Learned estimates of DFT results for real and hypothetical materials

At the ML-r2SCAN+rVV10 with HSE06 band edges level, MgO(100)/TlInTe2(110) shows a ΔEv (MgO relative to TlInTe2) of -2.2 eV.

At the ML-r2SCAN+rVV10 with HSE06 band edges level, ZnSe(110)/Ca2GeO4(100) shows a ΔEv (ZnSe relative to Ca2GeO4) of 1.7 eV.

At the ML-r2SCAN+rVV10 with HSE06 band edges level, CaF2(110)/RbSmSe2(10-14), lattice match 4 (remark: 4f levels left out) shows a ΔEv (CaF2 relative to RbSmSe2) of -5.1 eV.

At the ML-r2SCAN+rVV10 with HSE06 band edges level, CaWO4(101)/Ba3P4(100) shows a ΔEv (CaWO4 relative to Ba3P4) of -4.0 eV.

According to ML-r2SCAN+rVV10 with HSE06 band edges, KH(100)/BaZrO3(100) has a ΔEv (KH relative to BaZrO3) of 0.3 eV.

According to ML-r2SCAN+rVV10 with HSE06 band edges, P-4m2 CdZnTe2(100) [zincblende (110)] on Cmc21 HfSnSe4(010) has a ΔEv (CdZnTe2 relative to HfSnSe4) of 0.0 eV.

At the ML-r2SCAN+rVV10 with HSE06 band edges level, Xe(100)/MgCN2(11-20) shows a ΔEv (Xe relative to MgCN2) of -2.4 eV.

According to ML-r2SCAN+rVV10 with HSE06 band edges, MgO(100)/Ag2MoO4(110) has a ΔEv (MgO relative to Ag2MoO4) of 0.0 eV.

At the ML-r2SCAN+rVV10 with HSE06 band edges level, NaI(100)/Cu2O(111), lattice match 2 shows a ΔEv (NaI relative to Cu2O) of -1.7 eV.

According to ML-r2SCAN+rVV10 with HSE06 band edges, P4/nmm LaOCl(001) on Fd-3m Ge(110), fit 3 has a ΔEv (LaOCl relative to Ge) of -3.3 eV.

At the ML-r2SCAN+rVV10 with HSE06 band edges level, P(010)/BaSnO3(100) shows a ΔEv (P relative to BaSnO3) of 1.9 eV.

According to ML-r2SCAN+rVV10 with HSE06 band edges, BP(111)A/AgCoO2(0001) has a ΔEv (BP relative to AgCoO2) of 0.6 eV.

According to ML-r2SCAN+rVV10 with HSE06 band edges, InSe(0001) [P-6m2]/InSe(0001) [P63/mmc] has a ΔEv (film relative to the substrate) of 0.1 eV.

According to ML-r2SCAN+rVV10 with HSE06 band edges, SiC2N4(110)/AgAlTe2(101) has a ΔEv (SiC2N4 relative to AgAlTe2) of -2.1 eV.

At the ML-r2SCAN+rVV10 with HSE06 band edges level, Cu2O(111)/GaAs(110) shows a ΔEv (Cu2O relative to GaAs) of -0.5 eV.

At the ML-r2SCAN+rVV10 with HSE06 band edges level, AgIn5Se8(001)/SnSb2Te4(0001) shows a ΔEv (AgIn5Se8 relative to SnSb2Te4) of -1.1 eV.